A fitted model's guesses for materials that may not exist (not simulated directly)

When the Ba0.5Ca0.5Sn0.5Ti0.5O3/LaScO3 heterojunction on SrTiO3(001) is calculated with an ML model of a dielectric-dependent hybrid + SOC (remark: this method failed a lab check), the VBO (first layer − the second layer) is -0.53 eV.
We ran ML-DFT-HSE06 on tetragonal Y2Hf2O5S2 (space group I4/mmm) and found that its estimated band gap is 3.53 eV.
We ran ML-DFT-HSE06 on V3SbO6 (space group R3) and found that its ε(0) is 22.5.
We ran ML-r²SCAN+rVV10 on orthorhombic TiVO4(NO3) (space group Cmmm) and found that its average electron effective mass is 2.10 mₑ.
When triclinic BiTaO4 (space group P-1) is calculated with ML-DFT-r2SCAN, the shear modulus is 58 GPa.
We ran ML-DFT-r2SCAN on hexagonal AcSi2 (space group P-62m) and found that its resistivity ρ at 300 K is 34.6 μΩ·cm.
When the (101) surface of tetragonal Na3Ca4Y4PO14 (space group I-42m) is calculated with ML-DFT-r2SCAN, the ionization energy is 4.42 eV.
We ran ML-r²SCAN with HSE06 band edges on Mg on Al's site in La3AlO6 (space group Cmc21) (in the growth that favours it most) (remark: further charges may be stable) and found that its ΔHf (EF = E_VBM + Eg/2) is -0.46 eV.
When trigonal La3Al4SbN4 (space group P3m1) is calculated with ML-PBEsol + SOC, the resistivity ρ at 300 K is 47 μΩ·cm.
When Bi vacancy in Ti2Ni2GaBi (space group I-42d) is calculated with ML-DD-RSH-CAM (remark: further charges may be stable), the (0/1+) donor level above the valence band is 0.36 eV.
When orthorhombic Y2SiO5 (space group Pnma) is calculated with ML-DFT-r2SCAN, the estimated band gap is 5.15 eV.
We ran ML-r²SCAN+U on the (10-1) surface of monoclinic K2Fe2VO5(PO4) (space group C2/m) (from the bulk band edges) and found that its ionization energy is 6.31 eV.
When tetragonal W2FeCu9 (space group P4/mmm) is calculated with ML-DFT-r2SCAN, the plasma frequency ωp is 3.65 eV.
We ran ML-DFT-HSE06 on triclinic AsOCl3 (space group P1) and found that its estimated band gap is 4.21 eV.
We ran ML-r²SCAN+rVV10 with HSE06 band edges on Te-site As in monoclinic Mg2ZnTe3 (space group Cc) (remark: further charges may be stable) and found that its (1-/0) acceptor level above the valence band is 0.62 eV.
We ran ML-HSE06 + SOC on the Zn0.25Mg0.75S0.1875Se0.8125/Zn0.125Mg0.875S heterojunction on Ge(110) (remark: this method failed a lab check) and found that its CBO (second layer − the first layer) is 0.15 eV.
We ran ML-DFT-r2SCAN on FeF3 (space group Pm-3m) and found that its ε(0) is 8.4.
We ran ML-r²SCAN+rVV10 on the (001) surface of tetragonal TiMoN (space group P4/nmm) and found that its E_surf is 1.77 J/m².
When triclinic CuC10N2H8Br4 (space group P-1) is calculated with ML-DFT-HSE06, the formation energy per atom is -0.06 eV per atom.
We ran ML-DFT-r2SCAN on a neutral vacant O site in orthorhombic In3PdO6 (space group Cmc2_1) (O-rich conditions) and found that its formation enthalpy is 1.68 eV.
When the (101) surface of orthorhombic Y3Pd2Mg (space group Pnma) is calculated with ML-DFT-r2SCAN, the vacuum work function is 3.13 eV.
We ran ML-r²SCANh on monoclinic Cu4O(VO4)2 (space group P2_1/c) and found that its formation energy per atom is -1.60 eV per atom.
When the Ta3SI7 bilayer is calculated with ML-r²SCAN+rVV10 (remark: this method failed a lab check), the work of separation W_sep is 0.262 J/m².
When the (Mg_Sc + Sc_Mg) defect complex in cubic ScMg3Se4 (space group Pm-3m) (charge: 0) is calculated with ML-DFT-r2SCAN, the ΔE for site exchange of a nearby atom pair is -0.45 eV.
When the (0001) surface of rhombohedral Rb2NaPt3RhTe6 (space group R-3m) is calculated with ML-r²SCAN+rVV10, the ionization energy is 2.72 eV.
We ran ML-r²SCAN+D3 on amorphous Ga36Te64 (remark: a learned potential made the glass) and found that its formation energy E_f is -0.23 eV per atom.
When the Si(111) (Fd-3m)/Zr3GeO8(001) (I-42m) interface is calculated with ML-r²SCAN+rVV10 with HSE06 band edges, the VBO (film − the substrate) is 4.04 eV.
When the (111) surface of cubic CaB6 (space group Pm-3m) is calculated with ML-BEEF-vdW, on RPBE's structures, the adsorption energy ΔE_H calculated with the BEEF-vdW functional is -0.67 eV.
We ran ML-DFT-r2SCAN on the (Sn_Hf + Hf_Sn) defect complex in orthorhombic HfSn3O8 (space group Pmn2_1) (charge: 0) and found that its ΔE for site exchange of a nearby atom pair is -0.08 eV.
When N-site Si in hexagonal Sr2Mg6Ta3VN12 (space group P6_3mc) is calculated with ML-r²SCAN with HSE06 band edges (remark: further charges may be stable), the (1-/0) acceptor level above the valence band is 1.98 eV.
When monoclinic AuTaO4 (space group P2_1/c) is calculated with ML-DFT-HSE06, the high-frequency relative permittivity is 5.70.
We ran ML-DFT-r2SCAN on tetragonal ordered Al0.125Ga0.875Mo (space group P4/nmm) and found that its estimated band gap is 0.00 eV.